crystal	symmetry	case	method	remark	result
Ru13Mn3(011) slab	Amm2, no. 38	-	ML-r²SCAN	-	specific surface energy 2.7 J/m²
PbHgSe2	P3m1	(11-20) surface	ML-r²SCAN	-	specific surface energy 0.2 J/m²
Hf2IrN2	I4/mmm	-	ML-r²SCAN	-	Drude plasma frequency 5.3 eV
S10Sb43Se28Si19 glass	-	-	ML-HSE	a learned potential made the glass	predicted E_gap (excl. tail states) 1.7 eV
Ga3MnO6	P2/m, no. 10	-	ML-r2SCAN+U	-	formation energy -2.1 eV/atom
ZnMgHf4O10(112) slab	Cmcm, no. 63	from the bulk band edges	ML-HSE	-	VBM depth below vacuum 7.8 eV
Nb5NaCs4O15	Pm, no. 6	-	ML-r2SCANh	-	optical permittivity ε_opt 4.3
Y2Rh3Ga5	Ibam	-	ML-r²SCAN	-	resistivity ρ at 300 K 71 μΩ-cm